In place of calculations or measurements, all entries below give a machine-learned model's estimate of what the named method would yield. Some random noise has been added.

The dopant segregation energy (best interface site relative to the semiconductor interior, negative if the interface is preferred) obtained with ML-estimated r2SCAN meta-GGA for indium on a host lattice site placed at the Y2O3-on-SiGe(001) interface (remark: an idealized interface; a learned potential made the glass) is -0.6 eV.
Result for tellurium occupying one Si site at the junction of Ti2Cu3 and Si(110) (remark: an idealized interface), ML-estimated r2SCAN meta-GGA level, segregation energy (energy change on moving the dopant from inside the semiconductor to its most stable interface site): -2.08 eV.
Modelling Zr2Ag on Si(001) with an interstitial carbon atom at the interface (remark: an idealized interface) with ML-estimated r2SCAN meta-GGA, one finds that the segregation energy (dopant energy at the best interface site minus that inside the semiconductor) is -2.86 eV.
For a system consisting of the Au_i defect at the interface that SiGe(001) forms with HfGe (remark: an idealized interface), the ML-estimated r2SCAN meta-GGA segregation energy per atom (most stable interface position minus a position inside the semiconductor) is about -2.8 eV.
For the platinum interstitial at the interface of Si(001) with an overlayer of PtIn2 (remark: an idealized interface), we find the ML-estimated r2SCAN meta-GGA interfacial segregation energy to be about -1.9 eV.
Here the interface segregation energy (referenced to the dopant inside the semiconductor, negative if the best interface site attracts it) for substitutional phosphorus at the boundary between SiGe(001) and a film of Y2In (remark: an idealized interface) is given by ML-estimated r2SCAN meta-GGA as about -1.6 eV.
Modelling a single fluorine interstitial placed at the HfAl3-on-Ge(110) interface (remark: an idealized interface) with ML-estimated r2SCAN meta-GGA, one finds that the interface segregation energy (referenced to the dopant inside the semiconductor, negative if the best interface site attracts it) is -1.4 eV.
Note that the ML-estimated r2SCAN meta-GGA dopant segregation energy (positive if the dopant prefers the semiconductor interior to every interface site) for one antimony atom in place of a host Si atom at the Si(001) face beneath a layer of Ca (remark: an idealized interface) is about -2.67 eV.
With ML-estimated r2SCAN meta-GGA, the segregation energy (minimum dopant energy over interface sites minus its energy within the semiconductor) for one phosphorus atom in place of a host Ge atom at the buried interface of YSi-covered Ge(001) (remark: an idealized interface) is -2.0 eV.
